Rough figures, taken from calculations and perturbed at random.

For the H–C complex (H$_{i}$–C$_{Al}$) in sapphire (Al$_2$O$_3$) (remark: C_Al–H_i(-2) has rearranged away from the named sites; the host may rearrange around C_Al–H_i(-3)), the approximate PBE0 (2−/3−) charge transition level above the VBM is 7.09 eV.
Going by approximate r2SCAN (VASP, unrelaxed, k points: 3), the Φ$_{Bn}$ shift for substitutional Al on Si site 3 of plane 5, with 4 Si nearest neighbors, in wide sample 3 of an amorphous Ti$_{0.50}$Si$_{0.50}$ contact to Si should be 0.4 eV.
Property: complex binding energy (Fermi energy at the conduction band edge, positive if bound); system: the Sn–Mg complex (Sn$_{Zn}$–Mg$_{Zn}$) in wurtzite ZnO; approximate HSE value: -0.1 eV.
Property: segregation energy relative to the bulk; system: a-Ti$_{0.50}$Si$_{0.50}$/Si interface model 17 with P_Si in plane 5 (site 1, 4 Si in the first shell); approximate r2SCAN (VASP, relaxed, k points: 6) value: about -0.20 eV.
Modelling the Zr–N complex (Zr$_{La}$–N$_{O}$) in hexagonal La$_2$O$_3$ (#164) with approximate r²SCAN, one finds that the energy of the lowest-lying structure found with net charge 0 and pair distance 5.39 Å, referenced to the closest pair is 0.40 eV.
We consider rhombohedral GaGeTe(0001) deposited on hexagonal MoTe$_2$(0001), for which the approximate r2SCAN+rVV10 with HSE06 band edges band offset CBM(GaGeTe) − CBM(MoTe$_2$) is -0.23 eV.
Approximate HSE puts the metastable (2+/+) charge transition level above the VBM for the Ta–C complex (Ta$_{Hf}$–C$_{O}$) in ferroelectric orthorhombic HfO$_2$ at about 2.83 eV.
For the crystalline AlMg–Al$_2$O$_3$ interface (remark: a learned potential made the glass), approximate r²SCAN gives the work of separation W$_{sep}$ without relaxation as about 1.83 J m-2.
The (+/−) charge transition level above the VBM for interstitial F next to interstitial F in wurtzite GaN (P63mc) (remark: the host may rearrange around F_i–F_i(+1)), according to approximate r²SCAN, is about 0.98 eV.
Checked the approximate HSE complex binding energy (neutral pair from neutral constituents, positive if bound) for Si on Ga's site next to Si on Ga's site in wurtzite GaN (P63mc) and got about -0.5 eV.
Based on approximate r²SCAN, the work of separation W$_{sep}$ without relaxation for the largely disordered NbY–HfO$_2$ interface, interfacial oxygen 2 nm⁻² (remark: a learned potential made the glass) is estimated at 4.21 J m-2.
The approximate r2SCAN+rVV10 with HSE06 band edges result for the n-type barrier height of a cubic NiAl(110) contact on cubic PbS(100) (remark: this method failed a lab check: a barrier's change between two metals on one substrate) is about -0.2 eV.
Note that the approximate r²SCAN energy of the lowest-lying structure found with net charge 0 and pair distance 3.85 Å, referenced to the closest pair for Al on Si's site next to Sb on Si's site in diamond cubic Si (Fd-3m) is about 0.3 eV.
